Formula  Symmetry  Case  Method  Remark  Result
Ba6PtO5  C2/m  (001) surface, from the bulk band edges  ML-r²SCAN  -  ionization energy 2.93 eV
Zr₆CoBi₂  P-62m, no. 189  -  ML-GGA-PBEsol  -  formation enthalpy -0.43 eV/atom
NaFeO2  R-3m  neutral O vacancy, O-rich  ML-r²SCAN+U  -  formation enthalpy 4.76 eV
Sr2BP2F  Pnma  -  ML-r²SCAN  without LO-TO splitting  highest Γ-point phonon frequency 1067 1/cm